A fitted model's guesses for known or invented materials:

When CoAl(110) on MgO(110) is calculated with ML-r²SCAN+rVV10 (remark: this method failed a lab check), the work of separation W_sep is 2.1 J/m². We ran ML-r2SCAN on CaIrInAl (P4mm) and found that its predicted band-gap energy is 0.0 eV. We ran ML-r²SCAN with hybrid band edges on the interface between Ta0.6In0.4O2.1 and GaN (remark: a learned potential made the glass; this method failed a lab check) and found that its CBO (Ta0.6In0.4O2.1 − GaN) is 0.7 eV. When PtCoO2 on Ga2AsSb(001) is calculated with ML-r²SCAN with HSE06 band edges (remark: this method failed a lab check), the n-type barrier height is 0.2 eV. We ran ML-r2SCAN on a (2 1 0) slab of orthorhombic molybdenum antimonide (MoSb) (Pnma, no. 62) and found that its r2SCAN Ead(CO) is -1.8 eV. We ran ML-r2SCAN on Na8ZrAs4 (Fd-3m) and found that its static εr is 10. When monoclinic Ge2Ho3Li3S11Zn (C2/c, no. 15) is calculated with ML-r2SCAN (remark: 4f levels left out), the predicted band-gap energy is 2.5 eV. We ran ML-DD-RSH-CAM on a Cl substitutional on S (Cl_S) in rhombohedral S3SbTl3 (R3m, no. 160) (remark: further charges may be stable) and found that its (0/1+) level relative to the valence band maximum is 1.7 eV. We ran ML-r²SCAN+rVV10 on Pmmn Cu3Al(001) on F-43m InP(111)A, fit 2 (remark: this method failed a lab check) and found that its work of separation W_sep is 1.7 J/m². When Al77Fe23 amorphous alloy (at.%) is calculated with ML-r2SCAN (remark: a learned potential made the glass), the energy of formation from the elements is 0.0 eV/atom. We ran ML-r2SCAN on tetragonal C2Na5O10Pr3 (I4_1/amd, no. 141) and found that its static εr is 14. We ran an ML model of the study of a defect (r²SCAN+rVV10, against HSE06's band edges) on H at an interstitial site (H_i) in triclinic Cl6TaTe2 (P-1, no. 2) (remark: further charges may be stable) and found that its defect formation energy at mid-gap under the most favorable growth conditions is 0.8 eV.